Properties predicted by machine learning for materials that may not exist (not simulated directly):

## monolayer MoSSe (S side down) supported on ZrC(100)
ML-r2SCAN+rVV10 with HSE06 band edges results
remark: this method failed a lab check
n-type Schottky barrier: 0.1 eV

## β-Ga2O3/β-ScGaO3 on β-Al1.25In0.5Ga0.25O3(001)
an ML model of a dielectric-dependent hybrid+SOC results
remark: this method failed a lab check
valence-band edge of β-Ga2O3 above that of β-ScGaO3: 0.0 eV

## B4CO4 [Cmc2_1, #36], (010) facet
ML-RPBE results
ΔE_H (RPBE): 1.2 eV

## NbMn4Ir [F-43m, #216], (110) facet
an ML model of the study of adsorption in HSE06+D4 (starting from r2SCAN's structures) results
HSE06-D4 Ead of N: -1.9 eV

## LaCoGe2 [Cmcm, #63]
ML-DFT (r2SCAN) results
bulk modulus K: 99 GPa

## In0.5Ga0.5As–In0.25Al0.75P heterointerface grown on InP(110)
ML-HSE06+SOC results
remark: this method failed a lab check
valence-band edge of In0.5Ga0.5As above that of In0.25Al0.75P: 0.6 eV

## CaHI(001)/tetragonal GeO2(100)
ML-r2SCAN+rVV10 results
remark: this method failed a lab check
work of interfacial separation: 0.2 J/m^2

## MoPtB3 [Cmcm, #63]
ML-DFT (r2SCAN) results
formation energy per atom: -0.2 eV/atom

## Cs3CdI5 [Pnma]
ML-r2SCAN+rVV10 results
hole mass: 3 mₑ

## CuAl2O2(PO4) [C2/c, #15], (20-1) facet
ML-DFT (r2SCAN) results
surface energy σ: 0.9 J/m^2

## stoiberite (Cu5V2O10), (100) facet
ML-DFT (r2SCAN) results
surface energy σ: 0.7 J/m^2

## SrInNbO5 [C2/c], (100) surface, from the bulk band edges
ML-hybrid DFT (HSE06) results
ionization potential (IP): 7.2 eV

## CrNb3(AsO4)6 [R3, #146]
ML-r2SCAN+U results
electron band mass: 4 mₑ

## Y-Sc-La-O glass (cation ratio Y:Sc:La = 72:20:8)
ML-r2SCAN+rVV10 results
remark: a learned potential made the glass
density: 5.0 g cm⁻³

## SnS2 [I4_1/a, #88], (101) facet
ML-r2SCAN+rVV10 results
surface energy σ: 0.3 J/m^2

## RbMg4(AsO4)3 [Pnnm, #58]
ML-DFT (r2SCAN) results
formation energy per atom: -2.2 eV/atom

## Rb6OBr4 [R-3c, #167]
ML-hybrid DFT (HSE06) results
ε∞: 2.5

## Sr2InPSe5 [Cmc2_1, #36]
ML-hybrid DFT (HSE06) results
predicted VBM–CBM gap: 1.5 eV

## LiSrScBr6 [P6_3, #173]
ML-r2SCAN+rVV10 results
formation energy per atom: -2.0 eV/atom

## NbGeO4 [I41/amd], at 300 K
ML-DFT (r2SCAN) results
lattice thermal conductivity without isotope scattering: 11 W/m-K

## Rb2S2 [P-62m], B on S's site
ML-r2SCAN+rVV10 with HSE06 band edges results
remark: further charges may be stable
(+1/0) defect level above the top of the valence band: 1.0 eV

## two-layer CdPb2O2Br2
ML-r2SCAN+rVV10 results
remark: this method failed a lab check
interlayer separation energy: 0.31 J/m^2

## Rb2Li6Ca3GeSe8 [Cm, #8]
an ML model of an optimally tuned hybrid with spin-orbit coupling results
predicted VBM–CBM gap: 3.4 eV

## RbKCO3 [C2/c, #15]
ML-hybrid DFT (HSE06) results
ε∞: 2.3

## BiTaO4 [Pnnm], O vacancy
ML-r2SCAN with HSE06 band edges results
remark: further charges may be stable
(+1/0) defect level above the top of the valence band: 3.2 eV

## YScCd4Te5Se3 [P-1, #2], (001) facet
ML-DFT (r2SCAN) results
ionization potential (IP): 5.6 eV

## BaSn(BO3)2 [R-3], at 300 K
ML-DFT (r2SCAN) results
lattice thermal conductivity without isotope scattering: 4 W/m-K

## two-layer TaTi2Te3
ML-r2SCAN+rVV10 results
remark: this method failed a lab check
interlayer separation energy: 0.39 J/m^2

## monolayer MoS2 supported on Cu3Au(111)
ML-r2SCAN+rVV10 results
unrelaxed separation energy per unit area: 0.8 J/m^2

## K3LaSi2O7 [P6_3/mmc, #194]
ML-DFT (r2SCAN) results
bulk modulus K: 69 GPa

## HgWO4 [Iba2, #45]
ML-hybrid DFT (HSE06) results
ε∞: 4.7

## In0.25Ga0.75As0.1875Sb0.8125/In0.8125Ga0.1875As on InAs0.9375Sb0.0625(001)
ML-HSE06+SOC results
remark: this method failed a lab check
valence-band edge of In0.25Ga0.75As0.1875Sb0.8125 above that of In0.8125Ga0.1875As: 0.5 eV